Calculated results with some random noise added

{"compound": "o-HfO₂", "space_group": "Pca2₁, No. 29", "system": "complex of Ta substituting for Hf and N substituting for O", "method": "approximate HSE06", "remark": "some electrons of N_O–Ta_Hf(-5) may be the host's own; N_O–Ta_Hf(-5) may not be converged; some electrons of N_O–Ta_Hf(-6) may be the host's own; N_O–Ta_Hf(-6) may not be converged", "(5−/6−) level's depth below the conduction band minimum [eV]": 0.02}